Machine-learning estimates, not calculations

{"compound": "ScGe(010)/PtSn(10-10) interface", "method": "ML-estimated r2SCAN+rVV10", "ideal work of separation [J/m²]": 1.9}
{"compound": "CoGe(100)/Li(110) interface", "method": "ML-estimated r2SCAN+rVV10", "ideal work of separation [J/m²]": 2.4}
{"compound": "SnSe(100) [Pnma]/Ag2GeO3(010) interface", "method": "ML-estimated r2SCAN+rVV10", "ideal work of separation [J/m²]": 0.9}
{"compound": "F-43m GaP(110) on P63/mmc K3Sb(0001)", "method": "ML-estimated r2SCAN+rVV10", "ideal work of separation [J/m²]": 0.6}
{"compound": "Ni2B(101)/W5Si3(110) interface", "method": "ML-estimated r2SCAN+rVV10", "ideal work of separation [J/m²]": 5.2}
{"compound": "Pmn21 Cu2CdGeS4(010) on Pmn21 Ag3AsS4(010)", "method": "ML-estimated r2SCAN+rVV10", "ideal work of separation [J/m²]": 0.7}
{"compound": "CdCN2(01-12)/NaCl(100) interface", "method": "ML-estimated r2SCAN+rVV10", "ideal work of separation [J/m²]": 0.3}
{"compound": "CoAl(110)/CuAu(101) interface", "method": "ML-estimated r2SCAN+rVV10", "ideal work of separation [J/m²]": 3.1}